Estimates, from a fitted model

# ML-estimated band gap [electron-volts]; ML-estimated formation enthalpy per atom [eV per atom]; ML-estimated shear modulus [GPa]; ML-estimated thermal conductivity [W/(m K)]; ML-estimated thermal expansion coefficient [10⁻⁶/K]
Dy0.35VBi0.65O4 = 2.60 -2.4 39.0 1.75 7.3
K6Hf3TlCl21 (potassium hafnium thallium chloride) = 3.89 -2.1 7.4 0.72 31.1
Zn0.88Ca0.12S (zinc calcium sulfide) = 3.47 -1.2 27.3 3.01 8.0
Tl0.9Cs0.1I (thallium cesium iodide) = 2.71 -0.75 7.4 0.284 33.8
Ga0.02Ge0.98 (space group P63/mmc) = 0.67 0.01 42.3 11.7 7.6
Al2GePbSe6 = 2.03 -0.71 16.5 0.71 10.7
BaSbIO2 = 3.29 -2.1 17.4 1.14 18.2
Nb2K3AsO11 = 3.63 -2.2 23.4 1.25 23.6